ML estimates for possibly hypothetical materials.

[ML-r²SCAN+rVV10] Ga2Ir2Mg in #164: predicted band gap = 0.00 eV
[ML-r²SCAN with HSE06 band edges] IrS2 in Pnma, O on S's site, in the growth that favours it most (remark: further charges may be stable): formation energy with Fermi level in mid gap = 0.76 eV
[ML-HSE06] calcium stannate (CaSnO3) in #15: energy of formation = -2.25 eV per atom
[ML-r2SCAN] RaCu9Al4 in P-1: plasma frequency = 4.21 eV